A machine-learned model estimated all of the following values to approximate the stated functional; they are not calculations or measurements. Some random noise has been added.

For a system consisting of one Mn atom adsorbed on the sheet with an adsorbed Ni atom as its nearest neighbour in monolayer WS2 (remark: all defects neutral), the ML-estimated HSE06 binding energy is about 2.3 eV.
The table lists the ML-estimated r2SCAN dopant segregation energy (best interface site relative to the semiconductor interior, negative if the interface is preferred) for the HfMo2/Si(110) heterointerface hosting N occupying one Si site (remark: an idealized interface) as about -2.82 eV.
The ML-estimated HSE06 prediction for the binding energy (energy released when two neutral defects form a neutral pair) of the first-neighbour pair formed by P on the Si sublattice and the Zn-on-Si substitution in Si3N4 is 5.12 eV.
We report the ML-estimated r2SCAN+rVV10 relaxed work of separation (impurity left on the energetically preferred surface) for Pd-ended delafossite-type PdCoO2(0001) covered first with Zr at 4.4 atoms per nm² and then with Mo(110) (remark: this method has passed no lab check, and failed one on pairs that react) as about 2.8 J/m².
Density functional theory with ML-estimated r2SCAN puts the best-site segregation energy (interface minus semiconductor interior) for Ge substituting for Si at the Si(001) face beneath a layer of NiGa (remark: an idealized interface) at -0.1 eV.
